Machine-learning estimates (not first-principles results).

[ML-r2SCAN+rVV10] monoclinic Pd5B2 (201) on tetragonal Cr5B3 (101) (remark: this method failed a lab check): work of separation = 4.36 J/m²